Approximate values from a learned model (not first-principles results)

* Y15LaO24 (C2): ML-r2SCAN and HSE06 largest squared electromechanical coupling factor for thickness-shear vibration 0.0 %
* InZnAgSe3 (Cm): ML-r2SCAN+rVV10 and r2SCAN largest squared electromechanical coupling factor for thickness-shear vibration 1.9 %
* HgCd3Te4 (P-43m): ML-r2SCAN+rVV10 and r2SCAN largest squared electromechanical coupling factor for thickness-shear vibration 0.4 %
* MgCd3Se4 (Pm): ML-r2SCAN largest squared electromechanical coupling factor for thickness-shear vibration 3.3 %
* TiAg4Te4 (I-42m): ML-r2SCAN+rVV10 and r2SCAN largest squared electromechanical coupling factor for thickness-shear vibration 4.2 %
* BaGeAsP (I212121): ML-r2SCAN largest squared electromechanical coupling factor for thickness-shear vibration 3.5 %
* Cu2GeSiTe2S2 (C2): ML-r2SCAN largest squared electromechanical coupling factor for thickness-shear vibration 0.7 %
* Ca4Zr4O11 (Pm): ML-r2SCAN largest squared electromechanical coupling factor for thickness-shear vibration 1.6 %
* ScInAs2O8 (I-4m2): ML-r2SCAN largest squared electromechanical coupling factor for thickness-shear vibration 0.8 %
* ZnMgB2O5 (C2): ML-r2SCAN largest squared electromechanical coupling factor for thickness-shear vibration 5.1 %
* MgAg4Si2Se7 (Cc): ML-r2SCAN largest squared electromechanical coupling factor for thickness-shear vibration 4.5 %
* BaCaMgSb2 (Cmc21): ML-r2SCAN+rVV10 and r2SCAN largest squared electromechanical coupling factor for thickness-shear vibration 3.7 %
* PtGe2Se6 (C2): ML-r2SCAN+rVV10 and r2SCAN largest squared electromechanical coupling factor for thickness-shear vibration 0.6 %
* AlGePb8BrO11 (P321): ML-r2SCAN largest squared electromechanical coupling factor for thickness-shear vibration 1.5 %
* Ga4HgP4Se (Cc): ML-r2SCAN and PBEsol+U largest squared electromechanical coupling factor for thickness-shear vibration 0.9 %
* Zn3Ca2Sr2F14 (I-4): ML-r2SCAN largest squared electromechanical coupling factor for thickness-shear vibration 2.1 %
* ZnHg2S3 (Cmc21): ML-r2SCAN+rVV10 and r2SCAN largest squared electromechanical coupling factor for thickness-shear vibration 5.8 %
* In2MgSiAs4 (I-42m): ML-r2SCAN largest squared electromechanical coupling factor for thickness-shear vibration 0.1 %
* WBiO5 (Cm): ML-r2SCAN+U and HSE06 largest squared electromechanical coupling factor for thickness-shear vibration 21.4 %
* CrAsO (P213): ML-r2SCAN and HSE06 largest squared electromechanical coupling factor for thickness-shear vibration 0.4 %
* B3AlN4 (Cm): ML-r2SCAN largest squared electromechanical coupling factor for thickness-shear vibration 3.5 %
* Mg2Ca19PoS20 (Cmc21): ML-r2SCAN largest squared electromechanical coupling factor for thickness-shear vibration 0.5 %
* Zn3BeTe4 (P-43m): ML-r2SCAN largest squared electromechanical coupling factor for thickness-shear vibration 0.2 %
* RbWOBr4 (C2): ML-r2SCAN+rVV10 and r2SCAN largest squared electromechanical coupling factor for thickness-shear vibration 7.0 %
* CdMg3S4 (P-43m): ML-r2SCAN largest squared electromechanical coupling factor for thickness-shear vibration 4.6 %
* CdF2·2H2O (I-4m2): ML-r2SCAN largest squared electromechanical coupling factor for thickness-shear vibration 3.3 %
* Zn3MgS4 (I-42m): ML-r2SCAN largest squared electromechanical coupling factor for thickness-shear vibration 1.2 %
* Y3USe6(BSe3) (P63): ML-r2SCAN largest squared electromechanical coupling factor for thickness-shear vibration 1.7 %
* ScNb3P6O24 (R3): ML-r2SCAN largest squared electromechanical coupling factor for thickness-shear vibration 0.1 %
* stillwellite-type BaBPO5: ML-r2SCAN largest squared electromechanical coupling factor for thickness-shear vibration 0.9 %
* Mo7K16O29 (Pm): ML-r2SCAN largest squared electromechanical coupling factor for thickness-shear vibration 1.9 %
* Zn15Be7Y2S25 (Cmc21): ML-r2SCAN largest squared electromechanical coupling factor for thickness-shear vibration 0.2 %